Estimates for ideal, clean interfaces

| crystal | functional | remark | W_sep [J m-2] |
|---|---|---|---|
| SrCaSn(100) [Pnma] with a Rh(111) [Fm-3m] overlayer | surrogate r2SCAN+rVV10 | this method failed a lab check: work of separation | 2.01 |
| Pm-3n Nb3Au(111) on P-6m2 LiPd(0001) | surrogate r2SCAN+rVV10 | - | 3.74 |
| TiAl3(112) [I4/mmm] with a NiSi2(110) [Fm-3m] overlayer | surrogate r2SCAN+rVV10 | - | 2.58 |
| CaSb2O6(11-20) [P-31m] with a Mo2C(010) [Pbcn] overlayer | surrogate r2SCAN+rVV10 | this method failed a lab check: work of separation | 3.98 |
| P63mc CdS(10-10) on P41212 SiO2(100) | surrogate r2SCAN+rVV10 | - | 1.75 |
| Co(0001) in contact with TiSi-terminated Ti5Si3(0001) | surrogate r2SCAN+rVV10 | this method has passed no lab check, and failed one on pairs that react | 4.11 |
| I-4 InPS4(100) on Pbcm PbO(100) | surrogate r2SCAN+rVV10 | - | 0.23 |
| 4H SiC(11-20) with a BeSe(100) [F-43m] overlayer | surrogate r2SCAN+rVV10 | - | 1.84 |
| Pnma PdSi(101) on Fm-3m Pd(100) | surrogate r2SCAN+rVV10 | - | 3.68 |
| I4/mcm CuAl2(211) on Pm-3m ThTe(110) | surrogate r2SCAN+rVV10 | - | 1.81 |
| MoTe2(001) [P21/m] with a NbRu(110) [P4/mmm] overlayer | surrogate r2SCAN+rVV10 | - | 1.94 |
| I4/mmm Y2BiO2(101) on R-3c AlF3(11-20) | surrogate r2SCAN+rVV10 | this method failed a lab check: work of separation | 0.87 |
| AlGaN2(010) [Pmc21] [wurtzite (10-10)] with an ErMg(111) [Pm-3m] overlayer | surrogate r2SCAN+rVV10 | this method failed a lab check: work of separation | 2.82 |
| As2Te3(001) [C2/m] with a ZrMo2(100) [Fd-3m] overlayer | surrogate r2SCAN+rVV10 | this method failed a lab check: work of separation | 3.59 |
| Co(0001) in contact with tetragonal zirconia-type HfO2(101) | surrogate r2SCAN+rVV10 | this method failed a lab check: a work of adhesion's change between two substrates | 1.41 |
| PtCoO2(0001) [R-3m] with a WC(10-11) [P-6m2] overlayer | surrogate r2SCAN+rVV10 | - | 6.49 |
| P63mc GaN(10-10) on P4/mmm K2PtCl4(001) | surrogate r2SCAN+rVV10 | - | 0.33 |
| BeS(110) [F-43m] with a NdMg2(110) [Fd-3m] overlayer | surrogate r2SCAN+rVV10 | this method failed a lab check: work of separation | 1.09 |
| W(111) [Im-3m] with a PaN(111) [Fm-3m] overlayer | surrogate r2SCAN+rVV10 | - | 4.15 |
| Pbcn Mo2C(010) on P63/mmc TiSe(10-10) | surrogate r2SCAN+rVV10 | - | 2.47 |
| CaMg2As2(0001) [P-3m1] with a Tb2O2Te(101) [I4/mmm] overlayer | surrogate r2SCAN+rVV10 | - | 0.9 |
| Pm-3m NdZn(110) on P-3m1 TiTe2(0001) | surrogate r2SCAN+rVV10 | - | 1.42 |
| LaInO3(100) [Pnma] with an Al(100) [Fm-3m] overlayer | surrogate r2SCAN+rVV10 | this method failed a lab check: work of separation | 1.9 |
| Ta2C(01-11) [P-3m1] with a PtCoO2(01-12) [R-3m] overlayer | surrogate r2SCAN+rVV10 | - | 3.32 |
| ErAs(100) [Fm-3m] with a CuTe(001) [Pmmn] overlayer | surrogate r2SCAN+rVV10 | - | 0.52 |
| AcOBr(001) [P4/nmm] with an Y2Ge2O7(001) [P43212] overlayer | surrogate r2SCAN+rVV10 | - | 0.53 |
| BaAg2(011) [Imma] with a FePt(100) [P4/mmm] overlayer | surrogate r2SCAN+rVV10 | - | 2 |
| Cr(110) in contact with YB2(10−11) | surrogate r2SCAN+rVV10 | this method has passed no lab check, and failed one on pairs that react | 3.81 |
| Fddd RuGa2(001) on P21/m V2O5(001) | surrogate r2SCAN+rVV10 | - | 1.1 |
| Fm-3m Co2FeGa(111) on Fm-3m ThO2(111) | surrogate r2SCAN+rVV10 | this method failed a lab check: work of separation | 2.06 |
| AgInSe2(103) [I-42d] with a BN(0001) [P63/mmc] overlayer | surrogate r2SCAN+rVV10 | - | 0.22 |
| YbHg(110) [Pm-3m] with a Cu6Sn5(100) [C2/c] overlayer | surrogate r2SCAN+rVV10 | - | 2.03 |